# Machine-learning estimates for real and hypothetical materials

Formula & Symmetry & System & Functional & Remark & Result \\
\hline
amorphous Ge23As10Te67 & - & - & ML-DFT-r2SCAN & a learned potential made the glass & static dielectric constant 25.5 \\
Mg14NbGa & Amm2 & - & ML-DFT-r2SCAN & - & plasma frequency 3.85 eV \\
Cr5InC2 & Immm & - & ML-DFT-r2SCAN & - & formation energy 0.07 eV per atom \\
ZnSrLa2O5 & P6_322 & - & ML-DFT-PBEsol & - & shear modulus 51 GPa \\
X1 oxyorthosilicate-structured La2SiO5 (100)/Zn (0001) interface & - & - & ML-r²SCAN+rVV10 & this method failed a lab check & work of separation 0.84 J/m² \\
In0.375Ga0.625As0.8125Sb0.1875/GaAs0.375P0.625 on a (001) GaAs substrate & - & - & ML-HSE06 with spin–orbit coupling & this method failed a lab check & hole barrier from the first layer into the second 0.62 eV \\
Ba6RhPt & R-3 & - & ML-DFT-r2SCAN & - & resistivity at 300 K 60 μΩ cm \\
amorphous yttrium silicon oxynitride (Si/(Y+Si) = 0.45, N/(N+O) = 0.34) & - & - & ML-r²SCAN+rVV10 & a learned potential made the glass & Young's modulus 118 GPa \\
La8Bi4Se9O6F6 & P-3m1 & - & ML-DFT-HSE06 & - & predicted band gap 1.71 eV \\
Hf3Ti on an a-SiO2 substrate & - & - & ML-DFT-r2SCAN & a learned potential made the glass & unrelaxed work of separation 3.44 J/m² \\
BaLaScZrO6 & P4mm & - & ML-DFT-r2SCAN & - & formation energy -3.68 eV per atom \\
Mo & Im-3m & dilute Ag solute & ML-DFT-r2SCAN & - & heat of solution from its element 1.98 eV \\
P4_2/mnm TaO2 (110)/R-3 CaSnO3 (10-14) stack & - & - & ML-r²SCAN+rVV10 with HSE06 band edges & this method failed a lab check & electron barrier 0.52 eV \\
ScCrC2 & P63/mmc & (10-12) surface & ML-DFT-r2SCAN & - & work function 3.77 eV \\
KNaTeS2 & Cmc2_1 & - & ML-r²SCAN+rVV10 & - & bulk modulus 23.4 GPa \\
SrNb2Al2Bi2O12 & P-1 & - & ML-r²SCAN+rVV10 & - & hole mass 3.21 m_e \\
PbI2 monolayer on a Pd (110) electrode & - & - & ML-r²SCAN+rVV10 with HSE06 band edges & this method failed a lab check & electron barrier 0.88 eV \\
NaLi2V3ZnO9 & P3 & - & ML-DFT-HSE06 & - & predicted band gap 2.87 eV \\
amorphous Ge26S60Te14 & - & - & ML-r²SCAN+D3 & a learned potential made the glass & predicted gap without tail states 1.90 eV \\
Ba0.5Pb0.5ZrO3/AgSbO3 on a (001) PbTiO3 substrate & - & - & an ML model of a dielectric-dependent hybrid with spin–orbit coupling & this method failed a lab check & electron barrier from the first layer into the second -3.09 eV \\
Al-ended 211 MAX-structured Ti2AlC (0001)/CuAu (101) interface & - & - & ML-r²SCAN+rVV10 & this method failed a lab check & work of separation 2.96 J/m² \\
Ag14AsPS12 & P1 & - & ML-DFT-HSE06 & - & predicted band gap 1.63 eV \\
amorphous Si67Ta27La6 oxide & - & - & an ML model of a learned potential & - & density 3.75 g/cm³ \\
Ba14Sn16Ge8Pd3 & C2/m & neutral Ba vacancy, Ba-rich & ML-DFT-r2SCAN & - & formation energy 3.01 eV \\